Surrogate-model predictions

| Compound | Symmetry | System | Theory | Remark | (-/2-) thermodynamic transition level above the valence band edge [eV] |
|---|---|---|---|---|---|
| 2H-WS2 | P63/mmc | Ta on W's site next to Zr on W's site | ML-predicted hybrid DFT (HSE06) | shallow levels aren't counted | 0.67 |